Predictions of a model fitted to DFT for materials that may not exist (not first-principles results):

| Compound | Space group | Case | Functional | Remark | Result |
|---|---|---|---|---|---|
| MgRhNiSb | Fdd2 | - | ML-r²SCAN | - | estimated VBM–CBM gap 0.00 eV |
| In0.5Ga0.5As/InAs on InP(001) | - | - | ML-HSE06 with spin–orbit coupling | this method failed a lab check | E_v(In0.5Ga0.5As) - E_v(InAs) -0.14 eV |
| C8H12O4S | P21 | (102) surface, from the bulk band edges | ML-r²SCAN | - | VBM depth below vacuum 6.08 eV |
| Ba6Li3Bi8Pt3O30 | R3m | - | ML-HSE | - | estimated VBM–CBM gap 0.00 eV |
| Hf6Sn2O | P4/mnc | (113) surface | ML-r²SCAN | - | electron work function 3.98 eV |
| amorphous P85Sc15 oxide | - | - | ML-r2SCAN+rVV10 | a learned potential made the glass | mass density (ρ) 2.64 g/cm^3 |
| hexagonal MoTe2(0001) on top of orthorhombic PbO(100) | - | - | ML-r2SCAN+rVV10 with HSE06 band edges | - | E_v(MoTe2) - E_v(PbO) 0.61 eV |
| O24H31BAs9Tl | R3m | - | ML-r2SCAN+rVV10 | - | ΔE_f -1.04 eV atom⁻¹ |